Output of a DFT surrogate for possibly hypothetical materials (not calculations):

We ran ML-r2SCAN on the Ru2B3/Si(001) contact and found that its interface energy is 1.02 J/m².

When the MoB/InAlP2(110) contact is calculated with ML-r2SCAN, the interface energy is 1.71 J/m².

When SrGe on AlGaN2(0001) is calculated with ML-r2SCAN, the interface energy is 1.27 J/m².

When the Zr/AlGaN2(10-10) contact is calculated with ML-r2SCAN, the interface energy is -2.24 J/m².

When the Nb5Te4/InAlP2(001) contact is calculated with ML-r2SCAN, the interface energy is 0.48 J/m².

We ran ML-r2SCAN on the Ru2Si/3C-SiC(001) contact and found that its interface energy is 1.61 J/m².

When the TaSi2/BP(110) contact is calculated with ML-r2SCAN, the interface energy is 2.20 J/m².

When the IrGa/Ga2AsSb(001) contact is calculated with ML-r2SCAN, the interface energy is 0.61 J/m².

We ran ML-r2SCAN on Ta2Co on Si(110) and found that its interface energy is 0.26 J/m².

We ran ML-r2SCAN on the ErGa3/SiGe(110) contact and found that its interface energy is 0.60 J/m².

When the IrGa/6H-SiC(000-1) contact is calculated with ML-r2SCAN, the interface energy is 0.99 J/m².

When the YPt2/β-Ga2O3(-201) contact is calculated with ML-r2SCAN, the interface energy is -1.43 J/m².

When the FeGe/Si(110) contact is calculated with ML-r2SCAN, the interface energy is 1.30 J/m².

We ran ML-r2SCAN on the AuCu/3C-SiC(001) contact and found that its interface energy is 1.25 J/m².

When the PtGa2/H-terminated diamond(110) contact is calculated with ML-r2SCAN, the interface energy is 0.12 J/m².

We ran ML-r2SCAN on the La3In/GaSb(001) contact and found that its interface energy is -2.14 J/m².

We ran ML-r2SCAN on the NbRh/H-terminated diamond(001) contact and found that its interface energy is 2.37 J/m².

When LaRu2 on 6H-SiC(000-1) is calculated with ML-r2SCAN, the interface energy is 0.61 J/m².

When the RhSn/AlP(001) contact is calculated with ML-r2SCAN, the interface energy is 0.97 J/m².

When the Co2P/diamond(001) contact is calculated with ML-r2SCAN, the interface energy is 3.99 J/m².

When the CrSi/InAlAs2(110) contact is calculated with ML-r2SCAN, the interface energy is 1.79 J/m².

When TiC on BAs(001) is calculated with ML-r2SCAN, the interface energy is 0.86 J/m².

We ran ML-r2SCAN on ReB2 on AlP(110) and found that its interface energy is 2.72 J/m².

When the Tm/GaSb(001) contact is calculated with ML-r2SCAN, the interface energy is -2.45 J/m².